ML-r2SCAN gives rhombohedral GaPSZn (No. 160) an E_f of -0.73 eV/atom.

ML-r²SCAN+rVV10 with HSE06 band edges gives N on Te's site in BaSc2Te4 (Pnma) (remark: further charges may be stable) a (0/−) charge transition level above the VBM of 0.01 eV.

ML-r²SCAN+rVV10 gives amorphous Si86Al7Ca7 oxynitride with 59% N (remark: a learned potential made the glass) a formation energy of -1.82 eV/atom.

ML-PBEsol predicts that a (010) slab of monoclinic B10Cd3CoCr3Mg10 (No. 6) has a surface energy per unit area of 1.01 J/m^2.

ML-r²SCAN+rVV10 gives the (010) surface of NaCu2TaS4 (Ama2) an ionization potential of 5.02 eV.

ML-r2SCAN gives a-Ge–Sb–S (19 at.% Ge, 41 at.% Sb and 40 at.% S) (remark: a learned potential made the glass) a static relative permittivity of 23.2.

ML-r2SCAN predicts that a neutral N vacancy in Ca5Ti2N6 (P-1) (N-rich) has an E_form of 3.62 eV.

ML-r²SCAN+rVV10 with HSE06 band edges gives Cu_i in cubic rubidium hydride (RbH) (No. 225) (remark: further charges may be stable) a (+/0) charge transition level above the VBM of 3.73 eV.

an ML model of a learned potential predicts that amorphous Se86Y14 oxynitride with 40% N has a density of 3.98 g/cc.

an ML model of the study of adsorption in HSE06+D4 (starting from r²SCAN's structures) predicts that a (112) slab of triclinic Ga3O6Sb (No. 2) has a HSE06-D4 adsorption energy of CO of -0.39 eV.

an ML model of a dielectric-dependent hybrid + SOC gives SrSn0.5Ti0.5O3/CaZrO3 on SrSnO3(001) (remark: this method failed a lab check) a band offset CBM(second layer) − CBM(first layer) of 0.94 eV.

ML-r²SCAN+rVV10 gives a (110) slab of monoclinic C11H10BrNO2 (No. 15) (from the bulk band edges) an ionization potential of 5.58 eV.

ML-r2SCAN predicts that Ga3Al on amorphous SiO2 (remark: a learned potential made the glass) has a work of separation W_sep without relaxation of 0.35 J/m^2.

ML-r2SCAN gives the (10-14) surface of Rh3C2N4 (R3m) a WF of 5.00 eV.

ML-r²SCAN+rVV10 predicts that monoclinic bismuth gold scandium oxide (BiAuSc2O6) (No. 8) has an estimated VBM–CBM gap of 1.55 eV.

ML-r²SCAN+rVV10 predicts that tetragonal tin sulfide (SnS) (No. 83) (remark: without LO-TO splitting) has a maximum zone-center phonon frequency (no LO-TO splitting) of 295 cm⁻¹.

ML-r²SCAN+rVV10 gives orthorhombic palladium vanadium molybdenum sulfide (Pd2VMoS8) (No. 25) an estimated VBM–CBM gap of 0.00 eV.

an ML model of a learned potential predicts that a-Ga–Al–Ge–S (37 at.% Ga, 14 at.% Al, 3 at.% Ge and 46 at.% S) has a density of 3.38 g/cc.

ML-r²SCAN+U gives cubic potassium iron manganese fluoride (K2FeMnF6) (No. 225) an estimated VBM–CBM gap of 3.37 eV.

ML-r²SCAN+rVV10 predicts that neutral V_I in tetragonal cesium palladium iodide (Cs8PdI6) (No. 123) (I-rich growth conditions) has an E_form of 3.54 eV.

ML-r2SCAN predicts that rhombohedral LaMg2Mn2N6Sc (No. 146) has an estimated VBM–CBM gap of 0.94 eV.

ML-r2SCAN gives NaBr (P63mc) (remark: without LO-TO splitting) a maximum zone-center phonon frequency (no LO-TO splitting) of 182 cm⁻¹.

ML-r²SCAN, without spin-orbit coupling, over all directions gives tetragonal tin beryllium selenide (SnBeSe2) (No. 92) an effective mass of electrons of 0.52 m_e.

ML-r²SCAN with HSE06 band edges predicts that Fe on top of O-terminated diamond(001) (remark: this method failed a lab check) has an electron Schottky barrier of 3.27 eV.